crystal & symmetry & case & theory & remark & acceptor ionization energy (0/1−) [eV] \\
\hline
Hf$_{3}$O$_{3}$N$_{2}$ & No. 8 & Al replacing Hf & ML-r2SCAN with HSE06 band edges & further charges may be stable & 0.47 \\
Ba$_{7}$ZrB$_{6}$O$_{18}$ & No. 148 & Be replacing B & ML-hybrid DFT (HSE06) & further charges may be stable & 1.16 \\